Estimates for ideal, clean interfaces

compound	theory	remark	work of separation (WoS) [J/m2]
film of NdSb (100) on cubic C (110)	ML-r²SCAN+rVV10	this method failed a lab check: work of separation	2.3
film of Ta2AlC (0001) on NaCl (100)	ML-r²SCAN+rVV10	this method failed a lab check: work of separation	0.4